Estimates for ideal, clean interfaces

cubic Fe3O4(110)/orthorhombic AgCuS(110) interface by ML-r2SCAN+rVV10 (remark: this method failed a lab check: work of separation) => work of separation 0.88 J/m²
tetragonal Cr5B3(101)/L12-ordered CuAu3(110) interface by ML-r2SCAN+rVV10 => work of separation 3.46 J/m²
hexagonal Ti(10-10)/cubic SrTiO3(110) interface by ML-r2SCAN+rVV10 (remark: this method failed a lab check: work of separation) => work of separation 2.83 J/m²
hexagonal ZrNi3(0001)/pyrite-type PdSb2(111) interface by ML-r2SCAN+rVV10 => work of separation 3.02 J/m²
hexagonal ScB2(10-11)/β-MoTe2(001) interface by ML-r2SCAN+rVV10 => work of separation 0.85 J/m²
Fm-3m ScS(100) on I4/mmm SrO2(001) by ML-r2SCAN+rVV10 (remark: this method failed a lab check: work of separation) => work of separation 4.42 J/m²
Cmcm CaAg(111) on Pbcn W2C(111) by ML-r2SCAN+rVV10 => work of separation 2.56 J/m²
cubic Fe(100)/monoclinic Ti8Se3(001) interface by ML-r2SCAN+rVV10 => work of separation 3.79 J/m²
rhombohedral Ti2O3(11-20)/hexagonal Pm(0001) interface by ML-r2SCAN+rVV10 => work of separation 2.3 J/m²
cubic CaO(100)/cubic CuCl(100) interface by ML-r2SCAN+rVV10 => work of separation 0.64 J/m²
B-type pentoxide-structured Ta2O5(111)/Pt(111) interface by ML-r2SCAN+rVV10 (remark: this method failed a lab check: a work of adhesion's change between two substrates) => work of separation 1.05 J/m²
CuAu-type NbIr(101)/cubic Nb3Sn(111) interface by ML-r2SCAN+rVV10 => work of separation 4.03 J/m²
I4/mmm Ba3In2O6(001) on Fd-3m C(111) by ML-r2SCAN+rVV10 => work of separation 1.18 J/m²
fcc Cu(110)/rhombohedral Ca2AsI(0001) interface by ML-r2SCAN+rVV10 (remark: this method failed a lab check: work of separation) => work of separation 0.41 J/m²
tetragonal ZrH2(112)/hexagonal Co(10-11) interface by ML-r2SCAN+rVV10 => work of separation 2.94 J/m²
cubic BP(110)/hexagonal BaAgP(0001) interface by ML-r2SCAN+rVV10 => work of separation 0.8 J/m²